Estimates, from a fitted model

For each compound: ML-estimated C12 [GPa]; ML-estimated coefficient of thermal conductivity [W m⁻¹ K⁻¹]
Co3.67Ti0.33 98 35.6
Al0.94In0.06 55 139
Gd0.85Yb0.15 21.4 5.2
B0.85Si0.15 19.6 43.2
Nb0.29Mo0.71 154 110
Cd2C 56 16.7
Fe0.98Sc0.02SeO3 36.9 3.06
GaSn2 35.9 33.7
Na0.92K0.08 5.5 73
MnAg 67 46.7
Ni0.92Zn0.08F2 100 6.8
Al3Re2Ag3Te2S8 23.5 0.83
F2 3.57 2.33
Mg3SbBr4F11 19.0 1.50
Mo5SnB2 150 19.8
CdIn2 37.0 74
AsSiO4 17.7 5.6
AgS2B 73 1.51
Ge0.9Si0.1O2 (space group P3121) 26.1 6.3
LiCaF3 (space group Pm-3m) 39.1 3.82
Zr(WSe4)2 18.6 1.35
Ba3As6N8O6 51 3.74
Mg0.27Nb0.73O3Pb 73 1.29
InCo 109 25.4
SrMgC2O6 66 3.14
Ba5Ca0.4Eu7.6Zn4O21 73 2.69
Mg0.9Mn0.1O2H2 45.2 7.8
Fe0.72Al0.08Co6.32W0.88 160 21.1
CaICl 11.1 1.63
COs3 256 26.6
ReB1.94Mn0.06 194 66
Co2B0.97Si0.03 175 24.9